Machine-learning estimates, not calculations

[estimated r²SCAN+rVV10] P63mc MoN(11-20) on Cmcm CrB(021): ideal work of separation = 5.5 J/m2
[estimated r²SCAN+rVV10] LaCuO₃(11-20) [R-3c]/CaBr₂(110) [Pnnm] interface (remark: this method failed a lab check: work of separation): ideal work of separation = 0.7 J/m2
[estimated r²SCAN+rVV10] Fm-3m YSe(100) on Pm-3m BaNbO3(100): ideal work of separation = 1.9 J/m2
[estimated r²SCAN+rVV10] CuAl(001) [C2/m]/Ba₂ZnN₂(001) [I4/mmm] interface (remark: this method failed a lab check: work of separation): ideal work of separation = 1.5 J/m2
[estimated r²SCAN+rVV10] Ir(001) bonded to β-NaFeO2-structured MgSiN₂(100) (remark: this method failed its lab check): ideal work of separation = 2.9 J/m2
[estimated r²SCAN+rVV10] Al(100) [Fm-3m]/BaMoO₃(110) [Pm-3m] interface: ideal work of separation = 1.5 J/m2
[estimated r²SCAN+rVV10] Re(0001) bonded to Pd-ended delafossite-structured PdCoO₂(0001) (remark: this method has passed no lab check, and failed one on pairs that react): ideal work of separation = 5.6 J/m2
[estimated r²SCAN+rVV10] Ti(0001) bonded to scheelite-structured CaMoO₄(112) (remark: this method failed a lab check: a work of adhesion's change between two substrates): ideal work of separation = 3.2 J/m2
[estimated r²SCAN+rVV10] Cd(0001) bonded to CrB-structured YSi(111) (remark: this method has passed no lab check, and failed one on pairs that react): ideal work of separation = 1.3 J/m2
[estimated r²SCAN+rVV10] La(001) bonded to MnP-structured NiGe(011) (remark: this method has passed no lab check, and failed one on pairs that react): ideal work of separation = 2.8 J/m2
[estimated r²SCAN+rVV10] P-3m1 SiTe2(0001) on P63/mcm Ti5Si3(0001): ideal work of separation = 2.7 J/m2
[estimated r²SCAN+rVV10] P63/mmc Ti3AlC2(0001) on P4mm PbTiO3(100) (remark: this method failed a lab check: work of separation): ideal work of separation = 3.2 J/m2